Estimates from a network trained on simulations for materials that may not exist (not calculations).

* CaHfN$_2$ (I4$_1$/amd), neutral V$_{N}$ defect, N-rich growth conditions: ML-r2SCAN meta-GGA energy of formation 3.1 eV
* BaCu$_2$Pd$_3$ (P6/mmm), neutral V$_{Ba}$ defect, Ba-rich growth conditions: ML-r2SCAN meta-GGA energy of formation 4.2 eV
* PMg19Ge20N40 (P1), neutral N vacancy, N-rich: ML-r2SCAN meta-GGA energy of formation 0.7 eV
* Ga$_2$Mg$_3$O$_4$ (R$\bar{3}$m), neutral V$_{Ga}$ defect, Ga-rich growth conditions: ML-r2SCAN meta-GGA energy of formation 0.3 eV
* Co$_{10}$Ni$_2$Pd$_3$S$_{16}$ (Imma), neutral V$_{S}$ defect, S-rich growth conditions: ML-r2SCAN+rVV10 energy of formation 2.8 eV
* BiInO$_2$ (P6$_3$/mmc), neutral V$_{Bi}$ defect, Bi-rich growth conditions: ML-r2SCAN+rVV10 energy of formation 0.6 eV
* Al$_8$Cu$_3$Hf$_6$N$_{21}$Sc$_4$ (R$\bar{3}$m), neutral V$_{N}$ defect, N-rich growth conditions: ML-r2SCAN meta-GGA energy of formation 2.9 eV
* AsInS$_3$ (R3m), neutral V$_{As}$ defect, As-rich growth conditions: ML-r2SCAN+rVV10 energy of formation 1.9 eV
* B27-BTi, neutral V$_{Ti}$ defect, Ti-rich growth conditions: ML-r2SCAN meta-GGA energy of formation 5.0 eV
* YPtAl4Ge2 (R-3m), neutral Y vacancy, Y-rich: ML-r2SCAN meta-GGA energy of formation 3.9 eV
* MnRhZr$_2$ (P4/mmm), neutral V$_{Rh}$ defect, Rh-rich growth conditions: ML-DFT (PBEsol) energy of formation 2.5 eV
* LaMn4Cr2InS12 (C2/m), neutral S vacancy, S-rich: ML-r2SCAN meta-GGA energy of formation 1.4 eV
* LiMg2Sc2AsS4 (C2/m), neutral S vacancy, S-rich: ML-r2SCAN meta-GGA energy of formation 4.4 eV
* LaNiSi$_2$ (P4/nmm), neutral V$_{Si}$ defect, Si-rich growth conditions: ML-r2SCAN+rVV10 energy of formation 1.6 eV
* B$_2$O$_7$Sc$_2$Sr (R$\bar{3}$c), neutral V$_{Sr}$ defect, Sr-rich growth conditions: ML-r2SCAN meta-GGA energy of formation 10.8 eV
* GaIn$_3$Sb$_4$ (P$\bar{4}$3m), neutral V$_{In}$ defect, In-rich growth conditions: ML-r2SCAN+rVV10 energy of formation 2.4 eV
* Ir$_3$O$_9$Sr$_2$ (I23), neutral V$_{Ir}$ defect, Ir-rich growth conditions: ML-r2SCAN meta-GGA energy of formation 4.0 eV
* Nb$_4$Pd$_4$Sr$_3$ (Immm), neutral V$_{Sr}$ defect, Sr-rich growth conditions: ML-r2SCAN meta-GGA energy of formation 2.5 eV
* BaS$_6$Sb$_2$Sn (P$\bar{1}$), neutral V$_{Ba}$ defect, Ba-rich growth conditions: ML-r2SCAN meta-GGA energy of formation 6.9 eV
* RuS$_6$Zr$_3$ (R$\bar{3}$), neutral V$_{S}$ defect, S-rich growth conditions: ML-r2SCAN meta-GGA energy of formation 3.4 eV
* ScAl7N8 (Cm), neutral Al vacancy, Al-rich: ML-r2SCAN meta-GGA energy of formation 9.2 eV
* Al$_4$O$_8$RaSr (Imm2), neutral V$_{O}$ defect, O-rich growth conditions: ML-r2SCAN meta-GGA energy of formation 6.4 eV
* MgHf(AsO4)2 (I-4), neutral O vacancy, O-rich: ML-HSE06 hybrid DFT energy of formation 2.2 eV
* Fe$_2$Na$_3$O$_7$ (Cmc2$_1$), neutral V$_{Na}$ defect, Na-rich growth conditions: ML-r2SCAN+U energy of formation 3.6 eV